Estimates, from a fitted model

compound | ML-estimated formation enthalpy [eV/atom]
LaAs$_3$ (C2/m, no. 12) is -0.85
V$_5$Mo$_4$Cr$_2$ is -0.08
Co$_{0.2}$Fe$_{0.8}$Cl$_2$ is -1.14
Ge$_2$As$_2$S is -0.23
NdV2 is 0.08
Br$_2$ITl is -0.53
K3BaAl3S2O13 is -2.68
Li$_3$AgBr$_4$ is -1.48
Rb2CsLuBr6 is -2.14
ZnCrS4 is -0.68
Cd2Ga (P6222) is -0.01
LiNa$_2$Be$_9$AsSb$_6$ is -0.17
NaMnFeO4 is -1.88
K$_3$In$_{13}$S$_{21}$ is -0.89
lithium dititanate is -3.01
CTl$_2$I$_3$ is -0.16